The following values are all machine-learning estimates of the named functional's results, rather than calculations or measurements. Some random noise has been added.

ML-estimated HSE06 neutral-pair binding energy (positive when the pair is more stable than its separate neutral parts) for the Ta interstitial immediately neighbouring Ru at an interstitial site in Ge (Fd-3m): 2.1 eV.
Entry for the nearest-neighbour configuration of interstitial Na and a single Ni interstitial in Si: ML-estimated HSE06 binding energy (energy released when two neutral defects form a neutral pair) = 0.7 eV.
For the binding energy (separated minus paired, all defects neutral) for the Fe_Ge substitutional defect and a single Cr atom replacing Si on neighbouring sites in SiGe, ordered as zinc blende (the real alloy is random), the ML-estimated HSE06 value is 1.69 eV.
The association energy (energy released on pairing, with all species neutral) for Li at an interstitial site in the first coordination shell of the Zr_Ge substitutional defect in SiGe (F-43m), according to ML-estimated HSE06, is about 0.99 eV.
For an extra Ru atom between lattice sites and a single Sc interstitial on neighbouring sites in SiGe (F-43m), ML-estimated HSE06 gives the complex binding energy (sum of the two neutral formation energies minus that of the neutral pair) as 1.2 eV.
With the ML-estimated HSE06 functional, the neutral complex binding energy for the 1NN complex of one Na atom in place of a host Ge atom with the Sn_Si substitutional defect in SiGe, ordered as zinc blende (the real alloy is random) works out to 0.93 eV.
The ML-estimated HSE06 value of the binding energy of the added interstitial for the defect in Si made by adding an extra Na atom between lattice sites to a complex of one vacancy and three Ge on adjoining lattice sites (remark: all defects neutral) is about 2.4 eV.
The value we adopt for the ML-estimated HSE06 neutral-pair binding energy of an interstitial Hf atom next to In occupying one Ge site in SiGe, ordered as zinc blende (the real alloy is random) is 1.9 eV.
